Estimates for ideal, clean interfaces

With surrogate r²SCAN+rVV10, we obtain for HfTe₂(0001) [P-3m1] grown on YPO₄(100) [I4₁/amd] (remark: this method failed a lab check: work of separation) an ideal work of separation of 0.31 J/m^2.
Calculations on Ccce AuSn4(001) on I4/mmm In(110) with surrogate r²SCAN+rVV10 yield an ideal work of separation of 1 J/m^2.
Calculations on NiAl(110) [Pm-3m] grown on PrH₂(111) [Fm-3m] with surrogate r²SCAN+rVV10 yield an ideal work of separation of 1.68 J/m^2.
With surrogate r²SCAN+rVV10, we obtain for Pd(110) [Fm-3m] grown on Mo(111) [Im-3m] an ideal work of separation of 5.17 J/m^2.
Calculations on ScPt(111) [Pm-3m] grown on PtSe₂(0001) [P-3m1] with surrogate r²SCAN+rVV10 yield an ideal work of separation of 1.68 J/m^2.
With surrogate r²SCAN+rVV10, we obtain for F-43m YPtSb(110) on P21/m TiS3(10-1) an ideal work of separation of 1.24 J/m^2.
With surrogate r²SCAN+rVV10, we obtain for PbTe(110) [Fm-3m] grown on BAs(110) [F-43m] an ideal work of separation of 0.95 J/m^2.
Calculations on LaYO₃(110) [Pnma] grown on CuInSe₂(103) [I-42d] with surrogate r²SCAN+rVV10 yield an ideal work of separation of 1.06 J/m^2.
With surrogate r²SCAN+rVV10, we obtain for HfMo₂(111) [Fd-3m] grown on SrTiO₃(100) [Pm-3m] (remark: this method failed a lab check: work of separation) an ideal work of separation of 2.68 J/m^2.
Calculations on LiBr(110) [Fm-3m] grown on BeS(110) [F-43m] with surrogate r²SCAN+rVV10 yield an ideal work of separation of 0.31 J/m^2.
With surrogate r²SCAN+rVV10, we obtain for ZrTe(10-10) [P-6m2] grown on Ir₃Si₄(100) [Pnma] an ideal work of separation of 1.1 J/m^2.
Calculations on Pd₃Te₂(021) [Cmcm] grown on CdF₂(111) [Fm-3m] with surrogate r²SCAN+rVV10 (remark: this method failed a lab check: work of separation) yield an ideal work of separation of 0.59 J/m^2.
Calculations on HfO₂(111) [Fm-3m] grown on K₂UO₄(001) [I4/mmm] with surrogate r²SCAN+rVV10 yield an ideal work of separation of 0.43 J/m^2.
Calculations on R-3m Bi2Te2Se(0001) on Pm-3m LaAlO3(110) with surrogate r²SCAN+rVV10 yield an ideal work of separation of 0.36 J/m^2.
Calculations on NbAs(103) [I4₁md] grown on Pt₂Te₃(0001) [R-3m] with surrogate r²SCAN+rVV10 yield an ideal work of separation of 0.69 J/m^2.
Calculations on the interface between Mg(0001) and B-terminated YB₂(0001) (aluminium diboride type) with surrogate r²SCAN+rVV10 (remark: this method has passed no lab check, and failed one on pairs that react) yield an ideal work of separation of 4.22 J/m^2.
Calculations on Hf₃AlN(010) [Cmcm] grown on Na₂Te(111) [Fm-3m] with surrogate r²SCAN+rVV10 (remark: this method failed a lab check: work of separation) yield an ideal work of separation of 1.03 J/m^2.
Calculations on Pt₃Ge(211) [I4/mcm] grown on Cu(100) [Fm-3m] with surrogate r²SCAN+rVV10 yield an ideal work of separation of 3.43 J/m^2.
With surrogate r²SCAN+rVV10, we obtain for I4/mmm VNi3(101) on Cmc21 Bi2SiO5(110) (remark: this method failed a lab check: work of separation) an ideal work of separation of 2.84 J/m^2.
With surrogate r²SCAN+rVV10, we obtain for I4/mcm W5Si3(110) on Fd-3m MgCu2(110) an ideal work of separation of 3.72 J/m^2.
With surrogate r²SCAN+rVV10, we obtain for Fe₃Al₂Si₄(021) [Cmcm] grown on MnIr(112) [P4/mmm] an ideal work of separation of 4.07 J/m^2.
With surrogate r²SCAN+rVV10, we obtain for P-3m1 Ho2O2Se(01-11) on R-3m CaGa2As2(10-14) an ideal work of separation of 0.74 J/m^2.
Calculations on Li(110) [Im-3m] grown on GaAs(110) [F-43m] with surrogate r²SCAN+rVV10 (remark: this method failed a lab check: work of separation) yield an ideal work of separation of 1.58 J/m^2.
Calculations on the interface between Sr(001) and Ta₂Si(112) (CuAl2 type) with surrogate r²SCAN+rVV10 (remark: this method has passed no lab check, and failed one on pairs that react) yield an ideal work of separation of 1.84 J/m^2.